Neural-network predictions for known or invented materials (not simulated directly):

TaO2F (P6/mmm), (0001) surface, from the bulk band edges / ML-HSE06 / ionization energy: 10.5 eV
Rb2CePuS4(201) (P2/m), from the bulk band edges / ML-r2SCAN / ionization energy: 2.9 eV
Tl2F3(100) (C2/m), from the bulk band edges / ML-HSE06 / ionization energy: 6.3 eV
KPtPaTe3 (Cmcm), (010) surface, from the bulk band edges / ML-HSE06 / ionization energy: 3.3 eV
SbTaO4 (Cmc21), (110) surface, from the bulk band edges / ML-r2SCAN / ionization energy: 6.6 eV
Mg3Zn3B2Se4S5(100) (Imm2), from the bulk band edges / ML-HSE06 / ionization energy: 6.3 eV
Ba3Al2VSe9(011) (Imm2), from the bulk band edges / ML-HSE06 / ionization energy: 5.4 eV
ZnAc2S4 (Fd-3m), (210) surface, from the bulk band edges / ML-HSE06 / ionization energy: 5.6 eV
PtAlNbO6(100) (P-1), from the bulk band edges / ML-HSE06 / ionization energy: 8.2 eV
TiN2O6F2(0001) (P-3), from the bulk band edges / ML-r2SCAN+rVV10 / ionization energy: 8.8 eV
MoFe2O6 (C2/m), (001) surface, from the bulk band edges / ML-r2SCAN+U / ionization energy: 7.4 eV
SrNi4O5(011) (Immm), from the bulk band edges / ML-r2SCAN+U / ionization energy: 3.9 eV
Tl3AsN4 (Pnma), (121) surface, from the bulk band edges / ML-r2SCAN+rVV10 / ionization energy: 4.8 eV
Ca2BiFeO5(102) (P4/mmm), from the bulk band edges / ML-r2SCAN+U / ionization energy: 4.4 eV
CaSnTe2(001) (P4/nmm), from the bulk band edges / ML-r2SCAN+rVV10 / ionization energy: 4.2 eV
NH4AgMoS4 (I-4), (100) surface, from the bulk band edges / ML-HSE06 / ionization energy: 6.4 eV
Ti3O3N2(110) (Cmcm), from the bulk band edges / ML-HSE06 / ionization energy: 6.7 eV
Ba2SrCe2ZrAs6 (P-1), (-112) surface, from the bulk band edges / ML-r2SCAN+rVV10 / ionization energy: 3.9 eV
magnesium molybdate(010) (P2/c), from the bulk band edges / ML-r2SCAN / ionization energy: 7.1 eV
Ba4AlRuO8 (Cmmm), (100) surface, from the bulk band edges / ML-r2SCAN / ionization energy: 3.0 eV
SrNb8Ag3O24(001) (P-1), from the bulk band edges / ML-r2SCAN / ionization energy: 6.5 eV
Ba2Ag(PO4)2(100) (C2/m), from the bulk band edges / ML-r2SCAN / ionization energy: 6.1 eV
KSmSe2(100) (P42), from the bulk band edges / ML-r2SCAN+rVV10 (remark: 4f levels left out) / ionization energy: 5.0 eV
K6TeO6 (R-3), (10-11) surface, from the bulk band edges / ML-r2SCAN / ionization energy: 2.8 eV